Machine-learning estimates, not calculations

At the ML-r²SCAN+rVV10 level, Ir2Si(010)/TiAl3(112) shows a work of separation W_sep of 4.54 J m-2.
At the ML-r²SCAN+rVV10 level, LaGa2(0001)/ErMg(110) shows a work of separation W_sep of 2.5 J m-2.
According to ML-r²SCAN+rVV10, Pm-3m VRh3(111) on I4/mmm TiAl3(101) has a work of separation W_sep of 4.43 J m-2.
According to ML-r²SCAN+rVV10, ScGe(001)/PbTi3O7(001) (remark: this method failed a lab check: work of separation) has a work of separation W_sep of 1.44 J m-2.
According to ML-r²SCAN+rVV10, LaS(100)/tetragonal YSi2(001) has a work of separation W_sep of 1.87 J m-2.
According to ML-r²SCAN+rVV10, CoSi(110)/NaCl(110) (remark: this method failed a lab check: work of separation) has a work of separation W_sep of 0.39 J m-2.
At the ML-r²SCAN+rVV10 level, V6Si5(011)/NiSb2(110) shows a work of separation W_sep of 2.75 J m-2.
At the ML-r²SCAN+rVV10 level, SnO(001)/LaSeF(10-10) shows a work of separation W_sep of 0.32 J m-2.
At the ML-r²SCAN+rVV10 level, BN(110) (zinc blende structure) covered by Sc(0001) (remark: this method failed its lab check) shows a work of separation W_sep of 2.6 J m-2.
At the ML-r²SCAN+rVV10 level, P63/mmc Hf(0001) on I4/mmm WSi2(001) shows a work of separation W_sep of 4.47 J m-2.
According to ML-r²SCAN+rVV10, TaSi2(10-11)/Rb2PtC2(11-20) (remark: this method failed a lab check: work of separation) has a work of separation W_sep of 1 J m-2.
At the ML-r²SCAN+rVV10 level, Ni3Sn4(20-1)/Pt(100) shows a work of separation W_sep of 3.6 J m-2.
According to ML-r²SCAN+rVV10, Sc3InN(110)/MgSe2(100) (remark: this method failed a lab check: work of separation) has a work of separation W_sep of 3.08 J m-2.
According to ML-r²SCAN+rVV10, BaCu2Se2(001)/SrCaGe(101) has a work of separation W_sep of 1.83 J m-2.
According to ML-r²SCAN+rVV10, V3B2(100)/WC(10-10) has a work of separation W_sep of 6.13 J m-2.
According to ML-r²SCAN+rVV10, LaVO4(010)/InGaP2(112) [zincblende (110)] has a work of separation W_sep of 0.84 J m-2.
At the ML-r²SCAN+rVV10 level, TaN(10-10) [P-6m2]/Ta2C(10-10) shows a work of separation W_sep of 3.93 J m-2.
At the ML-r²SCAN+rVV10 level, Zr5Ge3(0001)/TiB2(0001) shows a work of separation W_sep of 4.75 J m-2.
According to ML-r²SCAN+rVV10, Pb(100)/MoN(10-10) has a work of separation W_sep of 1.29 J m-2.
At the ML-r²SCAN+rVV10 level, Cr3C2(100)/TbTe(100) shows a work of separation W_sep of 2.12 J m-2.
At the ML-r²SCAN+rVV10 level, PtS2(0001)/cubic GaN(110) shows a work of separation W_sep of 0.54 J m-2.
According to ML-r²SCAN+rVV10, monoclinic MoTe2(001)/NaI(110) (remark: this method failed a lab check: work of separation) has a work of separation W_sep of 0.22 J m-2.
According to ML-r²SCAN+rVV10, Hf3AlN(010)/MoSe2(0001) (remark: this method failed a lab check: work of separation) has a work of separation W_sep of 1.73 J m-2.
At the ML-r²SCAN+rVV10 level, LaTe(100)/In(001) shows a work of separation W_sep of 1.27 J m-2.
According to ML-r²SCAN+rVV10, BeO(10−10) (wurtzite structure) covered by Cu(001) (remark: this method failed a lab check: a work of adhesion's change between two substrates) has a work of separation W_sep of 0.74 J m-2.
At the ML-r²SCAN+rVV10 level, LiZnP(110)/monoclinic Al2O3(100) shows a work of separation W_sep of 0.59 J m-2.
At the ML-r²SCAN+rVV10 level, Pm-3m TaIr3(110) on I4/mcm Ir3Si(110) shows a work of separation W_sep of 5.58 J m-2.
At the ML-r²SCAN+rVV10 level, Ni2Si(100)/MgI2(0001) (remark: this method failed a lab check: work of separation) shows a work of separation W_sep of 0.52 J m-2.
According to ML-r²SCAN+rVV10, ZrN(100)/SrGa4(101) has a work of separation W_sep of 1.5 J m-2.
At the ML-r²SCAN+rVV10 level, RuB2(110)/BaMoO3(100) shows a work of separation W_sep of 2.15 J m-2.
According to ML-r²SCAN+rVV10, CdF2(111)/MgAl2O4(111) has a work of separation W_sep of 2.07 J m-2.
At the ML-r²SCAN+rVV10 level, CaCO3(10−14) (calcite structure) covered by Ce(111) (remark: this method failed a lab check: a work of adhesion's change between two substrates) shows a work of separation W_sep of 0.93 J m-2.